ML estimates

compound	space group	method	result
FrK₂AgCl₄	Cmcm	ML-r2SCAN+rVV10	electron effective mass m* 0.5 m_0
La₉Al₄Zn₈Si₁₂ (121) surface	Immm	ML-r2SCAN	work function φ 3.7 eV